Estimated by a model fitted to DFT

| crystal | system | theory | migration barrier [eV] |
|---|---|---|---|
| monoclinic hafnia | interstitial P (P(i)) diffusion, 3+ charge state | estimated r2SCAN meta-GGA | 2.51 |
| monoclinic zirconium dioxide | vacancy-assisted diffusion of substitutional Fe on Zr sites, 3- charge state | ML-r2SCAN meta-GGA | 2.86 |
| 3C-silicon carbide | interstitial Mo (Mo(i)) diffusion, 4+ charge state | ML-r2SCAN meta-GGA | 3.11 |